Estimates, from a fitted model

# ML-estimated band gap E_g [eV]; ML-estimated Debye characteristic temperature [K]; ML-estimated bulk modulus [GPa]; ML-estimated energy of formation [eV/atom]; ML-estimated thermal conductivity κ [W/(m K)]
Na2FeGe3S8, 2.20 245 28 -0.73 1.31
AsSeI0.9Br0.1, 1.76 147 18 -0.15 0.95
In2GePbSe6, 1.64 173 31 -0.51 0.55
Ba2RbBBr2O3, 5.73 185 30 -2.76 1.16
EuYCuS3, 1.93 282 58 -1.95 1.44
Hf3NiS6, 0.64 300 75 -1.58 2.08
CsPbBr2.43Cl0.57, 2.48 124 16 -1.47 0.288
Na0.75Li0.25YbSe2 (space group P6_3/mmc, #194), 1.84 212 45 -1.79 1.45